# Approximate values from a learned model for possibly hypothetical materials (not first-principles results)

ML-r2SCAN run on Sm2C2Te (space group #15), (31-1) slab finished: surface energy γ = 0.6 J/m2
ML-r2SCAN run on MgNbO3 (space group #2), (111) slab finished: surface energy γ = 1.1 J/m2
ML-r2SCAN run on Ca3EuTi4N8 (space group #35), (001) slab finished: surface energy γ = 1.2 J/m2
ML-r2SCAN run on RbCr3O5 (space group #11), (101) slab finished: surface energy γ = 1.0 J/m2
ML-r2SCAN+rVV10 run on BaAgTaS4 (space group P21/m), (201) surface finished: surface energy γ = 0.4 J/m2
ML-r2SCAN+rVV10 run on GeSbSe4 (space group C2/m), (31-1) surface finished: surface energy γ = 0.2 J/m2
ML-r2SCAN run on MgVSn (space group #62), (011) slab finished: surface energy γ = 1.0 J/m2
ML-r2SCAN run on MgLa2O2 (space group #139), (100) slab finished: surface energy γ = 0.7 J/m2
ML-r2SCAN run on Ca2Y2MgC5 (space group #156), (0001) slab finished: surface energy γ = 0.6 J/m2
ML-r2SCAN run on Ti6NbV7Se26 (space group #147), (11-21) slab finished: surface energy γ = 0.4 J/m2
ML-r2SCAN run on Co2NiSiSe4 (space group Pmn21), (110) surface finished: surface energy γ = 0.3 J/m2
ML-r2SCAN run on Hf4VN4 (space group #87), (310) slab finished: surface energy γ = 1.8 J/m2
ML-r2SCAN run on ZrPd3Au4 (space group #71), (103) slab finished: surface energy γ = 1.3 J/m2
ML-r2SCAN run on La19Y6Ru5Rh10 (space group #44), (011) slab finished: surface energy γ = 0.9 J/m2
ML-r2SCAN run on MgIrBi (space group F-43m), (331) surface finished: surface energy γ = 0.9 J/m2
ML-r2SCAN+U+rVV10 run on MnMo5Cl12 (space group #164), (0001) slab finished: surface energy γ = 0.1 J/m2
ML-PBEsol run on Co2Si3P (space group #115), (001) slab finished: surface energy γ = 1.5 J/m2
ML-r2SCAN run on Sc4TaB2Rh2 (space group Cmmm), (110) surface finished: surface energy γ = 1.8 J/m2
ML-r2SCAN run on La4CS2 (space group #63), (131) slab finished: surface energy γ = 0.7 J/m2
ML-r2SCAN+rVV10 run on BaSn3S4 (space group #8), (110) slab finished: surface energy γ = 0.4 J/m2
ML-r2SCAN+rVV10 run on GeCuAu2 (space group #59), (201) slab finished: surface energy γ = 1.0 J/m2
ML-r2SCAN run on Sr2Rh3IrGa4 (space group P-4m2), (112) surface finished: surface energy γ = 1.2 J/m2
ML-r2SCAN run on Pa4NiCuN2 (space group P-3m1), (10-10) surface finished: surface energy γ = 1.5 J/m2
ML-r2SCAN run on BaCu8In7O16 (space group #10), (011) slab finished: surface energy γ = 0.7 J/m2